ML-DFT (r2SCAN) predicts that KGaO2 (space group C2/c) (remark: without LO-TO splitting) has a highest-frequency Γ mode without LO–TO splitting of 763 1/cm.

ML-r2SCAN+rVV10 predicts that Rb3Ag2GaS4 (space group P21/c) (temperature: 300) has a Tr(κL)/3 of the isotopically pure material at 300 K (BTE, r2SCAN functional) of 0.4 W/(m K).

ML-r2SCAN+rVV10 predicts that glassy Al23.1Ta16.7O27.7N32.5 (remark: a learned potential made the glass) has an E of 164 GPa.

an ML model of a learned potential gives glassy germanium-silicon-tellurium-selenium (24 at.% Ge, 3 at.% Si, 58 at.% Te and 15 at.% Se) a mass density ρm of 5.0 g/cm³.

ML-r2SCAN+rVV10 gives Ga2Si2AsPC2 (space group No. 2) a static relative permittivity of 12.

ML-DFT (r2SCAN) predicts that Ag16Pd8IrO4(PO4)7 (space group No. 1) has an estimated band gap Eg of 0.2 eV.

ML-r2SCAN+rVV10 with HSE06 band edges predicts that the VS2/Bi2Se3 monolayer contact (remark: this method failed a lab check) has an n-type Schottky barrier height of 0.1 eV.

ML-r2SCAN+rVV10 predicts that P63/mcm Zr5Si3(10-10) on Fm-3m BaF2(111) (remark: this method failed a lab check) has a work of separation W_sep of 1.0 J/m^2.

ML-DFT (r2SCAN) gives the F–Ba exchange defect in Ba2NF (space group No. 160) (charge: 0) a close anti-site pair energy of 3.5 eV.

ML-DFT (r2SCAN) gives a-SiO2/(Mg,Zr)Ox/a-HfO2 (interlayer with Mg:Zr = 50:50 and 10.9×10¹⁴ cations cm⁻²) (remark: a learned potential made the glass; this method failed a lab check; the HfO2 is largely crystalline) a Vt shift of -0.19 V.

ML-hybrid DFT (HSE06) predicts that carbon on the antimony site in chalcopyrite MgGeSb2 (remark: further charges may be stable) has a (−/0) thermodynamic transition level above the valence band edge of 0.0 eV.

an ML model of the study of a defect (r2SCAN, against HSE06's band edges) gives V on Tm's site in BaTm2O4 (space group Cmcm) (remark: further charges may be stable) a defect formation energy at mid-gap under the most favorable growth conditions of 0.7 eV.

ML-r2SCAN+rVV10 gives Rb2K2HgAs2(0001) surface (space group No. 166) an ionization potential (IP) of 2.3 eV.

ML-DFT (r2SCAN) gives K3FeH5 (space group I4/mcm) an effective mass of a hole (m*h) of 26 mₑ.

ML-r2SCAN+rVV10 predicts that CuZn(110) on LiAlO2(100) (γ-LiAlO2 structure) (remark: this method failed a lab check) has a work of separation W_sep of 0.4 J/m^2.

ML-r2SCAN+rVV10 gives Ga3Si5Sb3 (space group No. 9) an effective mass of a hole (m*h) of 0.29 mₑ.